Predictions of a model fitted to DFT for possibly hypothetical materials (not simulated directly).

We ran ML-r²SCAN on hexagonal In8 Se22 W7 (#174) and found that its static dielectric constant is 13.4.
When triclinic Al1 Ga3 In2 Ni6 S15 (#2) is calculated with ML-r2SCAN and r2SCAN+rVV10, the static dielectric constant is 11.8.
When ZnAl2SiN4 (P-6) is calculated with ML-r²SCAN, the static dielectric constant is 8.7.
When Na3Nb6AgMo2O28 (P-421m) is calculated with ML-r²SCAN, the static dielectric constant is 33.3.